Machine-learning estimates for possibly hypothetical materials (not simulated directly)

According to ML-DFT-PBEsol, W₂Se₅ (Im-3m, #229) has an intrinsic resistivity at 300 K of 83 micro-ohm cm. According to ML-DD-RSH-CAM, a nitrogen dopant on an oxygen site (N_O) in CaSi(BO₃)₂ (R-3, #148) (remark: further charges may be stable) has a (0/−1) defect level above the top of the valence band of 5.24 eV.